Estimates for ideal, clean interfaces

Q: What does ML-r²SCAN+rVV10 give for hexagonal NbB2(10-11)/α2-Ti3Al(10-10)?
A: The work of interfacial separation is 4.12 J m⁻².

Task: estimate the ML-r²SCAN+rVV10 result for the Tl(0001)/TiSi(110) (FeB type) interface (remark: this method has passed no lab check, and failed one on pairs that react).
Answer: work of separation (WoS) 1.25 J m⁻²

Q: What does ML-r²SCAN+rVV10 give for zinc-blende ZnTe(110)/cubic Mg2Ge(110)?
A: The work of interfacial separation is 1.28 J m⁻².

Task: estimate the ML-r²SCAN+rVV10 result for anti-bixbyite Mg3P2(110)/cubic CdS(110).
Answer: work of interfacial separation 1.6 J m⁻²

Q: What does ML-r²SCAN+rVV10 give for hexagonal Pm(0001)/bcc Ta(110)?
A: The work of interfacial separation is 3.08 J m⁻².

Task: estimate the ML-r²SCAN+rVV10 result for Im-3m Fe(111) on Fm-3m Rb2TeCl6(111) (remark: this method failed a lab check: work of separation).
Answer: work of interfacial separation 0.99 J m⁻²

Q: What does ML-r²SCAN+rVV10 give for fcc Pd(100)/orthorhombic Cu3Sn(021)?
A: The work of interfacial separation is 3.51 J m⁻².

Q: What does ML-r²SCAN+rVV10 give for hexagonal Be(0001)/monoclinic Co2Al9(101)?
A: The work of interfacial separation is 2.83 J m⁻².

Task: estimate the ML-r²SCAN+rVV10 result for P6/mmm ZrB2(10-11) on F-43m BP(110) (remark: this method failed a lab check: work of separation).
Answer: work of interfacial separation 2.69 J m⁻²

Q: What does ML-r²SCAN+rVV10 give for C15 LuIr2(100)/cubic GaAs(100) (remark: this method failed a lab check: work of separation)?
A: The work of interfacial separation is 2.78 J m⁻².

Task: estimate the ML-r²SCAN+rVV10 result for 1T'-MoTe2(001)/cubic LaPb3(111).
Answer: work of interfacial separation 0.61 J m⁻²

Task: estimate the ML-r²SCAN+rVV10 result for D022 NbGa3(101)/α-Ti3AlC2(0001).
Answer: work of interfacial separation 3.76 J m⁻²

Q: What does ML-r²SCAN+rVV10 give for tetragonal Ta5Si3(101)/trigonal CaSb2O6(10-11) (remark: this method failed a lab check: work of separation)?
A: The work of interfacial separation is 3.23 J m⁻².

Task: estimate the ML-r²SCAN+rVV10 result for cubic ScS(100)/tetragonal CuMnAs(100).
Answer: work of interfacial separation 1.34 J m⁻²

Task: estimate the ML-r²SCAN+rVV10 result for cubic Cu3VS4(110)/orthorhombic ZnSiN2(010).
Answer: work of interfacial separation 1.06 J m⁻²

Task: estimate the ML-r²SCAN+rVV10 result for cubic TbHg(100)/tetragonal Cr5B3(001).
Answer: work of interfacial separation 4.01 J m⁻²

Task: estimate the ML-r²SCAN+rVV10 result for the Cu(111)/Na2O(110) (antifluorite type) interface (remark: this method failed a lab check: a work of adhesion's change between two substrates).
Answer: work of separation (WoS) 1.1 J m⁻²

Task: estimate the ML-r²SCAN+rVV10 result for defect chalcopyrite ZnIn2Te4(001)/monoclinic Nb2O5(001).
Answer: work of interfacial separation 0.32 J m⁻²

Task: estimate the ML-r²SCAN+rVV10 result for the Bi(0001)/SnO2(100) (rutile type) interface (remark: this method failed a lab check: a work of adhesion's change between two substrates).
Answer: work of separation (WoS) 0.51 J m⁻²

Task: estimate the ML-r²SCAN+rVV10 result for cubic Nb3Pt(100)/monoclinic TaSb2(001).
Answer: work of interfacial separation 3.83 J m⁻²

Task: estimate the ML-r²SCAN+rVV10 result for columbite MgNb2O6(100)/perovskite LaRhO3(110).
Answer: work of interfacial separation 2.58 J m⁻²

Q: What does ML-r²SCAN+rVV10 give for CsCl-type SmRh(111)/trigonal CaMg2Bi2(10-11) (remark: this method failed a lab check: work of separation)?
A: The work of interfacial separation is 1.68 J m⁻².

Q: What does ML-r²SCAN+rVV10 give for Fm-3m Cu(100) on Fm-3m AgCl(100) (remark: this method failed a lab check: work of separation)?
A: The work of interfacial separation is 1.27 J m⁻².

Q: What does ML-r²SCAN+rVV10 give for Im-3m Mo(110) on P-4m2 Ga2AsP(100) [zincblende (110)] (remark: this method failed a lab check: work of separation)?
A: The work of interfacial separation is 2.9 J m⁻².